Machine-learning estimates for possibly hypothetical materials (not simulated directly):

Formula & Method & Remark & Modulus of elasticity [GPa] \\
\hline
amorphous Cu85Mo5B10 alloy (at.%) & ML-r2SCAN & a learned potential made the glass; the modulus is about 15% above a fully relaxed glass's & 95 \\